Estimates from a network trained on simulations for possibly hypothetical materials.

## Rb2Cr2UO10 (space group P-1)
ML-r2SCAN results
mean electron mass: 24.8 electron masses

## Ca1 N3 Sc3 (space group I-43m)
ML-r2SCAN results
shear modulus: 78 GPa

## zirconium tin zinc gallium oxide glass (Sn/(Zr+Sn+Zn+Ga) = 0.25, Zn/(Zr+Sn+Zn+Ga) = 0.13, Ga/(Zr+Sn+Zn+Ga) = 0.12)
ML-r2SCAN results
remark: a learned potential made the glass
static dielectric constant: 18.3

## Ca1 Mg30 O32 Zn1 (space group P4/mmm), point defect V_Mg×, Mg-rich conditions
ML-r2SCAN results
defect formation energy: 7.98 eV